# Estimates from a network trained on simulations for materials that may not exist

Within ML-r2SCAN, amorphous P53Al21Si14Ba12 (remark: a learned potential made the glass) is found to have a volumetric mass density of 3.48 g/cc.